Estimates for ideal, clean interfaces

ZrPtGe (001)/Pd3Sn (100); ML-r2SCAN+rVV10; work per unit area to separate the interface into two free surfaces 3.7 J/m2
Mo2N (100)/TmMg (110); ML-r2SCAN+rVV10; work per unit area to separate the interface into two free surfaces 3 J/m2
Dy (10-10)/Ba2HfS4 (001); ML-r2SCAN+rVV10 (remark: this method failed a lab check: work of separation); work per unit area to separate the interface into two free surfaces 1.1 J/m2
Pd7Se4 (110)/CuTe (001); ML-r2SCAN+rVV10; work per unit area to separate the interface into two free surfaces 0.9 J/m2
Zn (0001)/InOF (011); ML-r2SCAN+rVV10 (remark: this method failed a lab check: work of separation); work per unit area to separate the interface into two free surfaces 0.7 J/m2
ScSi (001)/Y2SiO5 (11-1); ML-r2SCAN+rVV10 (remark: this method failed a lab check: work of separation); work per unit area to separate the interface into two free surfaces 1.4 J/m2
Ca3AsN (100)/RbLaS2 (10-14); ML-r2SCAN+rVV10; work per unit area to separate the interface into two free surfaces 0.5 J/m2
Sr (001) bonded to rock salt-type BaO (110); ML-r2SCAN+rVV10 (remark: this method failed a lab check: a work of adhesion's change between two substrates); reversible work per unit area to separate the interface into two free surfaces 0.9 J/m2
RuO2 (101)/InGaN2 (100) [wurtzite (11-20)]; ML-r2SCAN+rVV10 (remark: this method failed a lab check: work of separation); work per unit area to separate the interface into two free surfaces 1.8 J/m2
Pm-3m YB6(110) on F-43m SiGe(110); ML-r2SCAN+rVV10 (remark: this method failed a lab check: work of separation); work per unit area to separate the interface into two free surfaces 2.8 J/m2
Mo2GaC (0001)/IrO2 (101); ML-r2SCAN+rVV10; work per unit area to separate the interface into two free surfaces 5 J/m2
Nb5B6 (010)/LiC (101); ML-r2SCAN+rVV10 (remark: this method failed a lab check: work of separation); work per unit area to separate the interface into two free surfaces 2.5 J/m2
MnSb (10-10)/InP (110); ML-r2SCAN+rVV10 (remark: this method failed a lab check: work of separation); work per unit area to separate the interface into two free surfaces 1.3 J/m2
IrO2 (101)/TiIr3 (100); ML-r2SCAN+rVV10; work per unit area to separate the interface into two free surfaces 4.7 J/m2
CrB (111)/Hf2S (10-12); ML-r2SCAN+rVV10; work per unit area to separate the interface into two free surfaces 3.8 J/m2
CuZn (110) bonded to wolframite-type MgWO4 (−111); ML-r2SCAN+rVV10 (remark: this method failed a lab check: a work of adhesion's change between two substrates); reversible work per unit area to separate the interface into two free surfaces 0.7 J/m2
Na (100)/SrPd2 (100); ML-r2SCAN+rVV10; work per unit area to separate the interface into two free surfaces 1.2 J/m2
TmMg (100)/FeS2 (100); ML-r2SCAN+rVV10 (remark: this method failed a lab check: work of separation); work per unit area to separate the interface into two free surfaces 4.1 J/m2
Al (100)/Ti3Al (0001); ML-r2SCAN+rVV10; work per unit area to separate the interface into two free surfaces 3.4 J/m2
R3m KNO3(11-20) on P42/nmc ZrO2(100); ML-r2SCAN+rVV10; work per unit area to separate the interface into two free surfaces 0.8 J/m2
TaNi2 (112)/Ag (111); ML-r2SCAN+rVV10; work per unit area to separate the interface into two free surfaces 2.6 J/m2
CoPt (100)/BaNb7O9 (001); ML-r2SCAN+rVV10; work per unit area to separate the interface into two free surfaces 1.8 J/m2
Sc5Ge3 (10-10)/Cr2AlC (0001); ML-r2SCAN+rVV10; work per unit area to separate the interface into two free surfaces 4 J/m2
TaNi3 (001)/tetragonal YSi2 (101); ML-r2SCAN+rVV10; work per unit area to separate the interface into two free surfaces 3.6 J/m2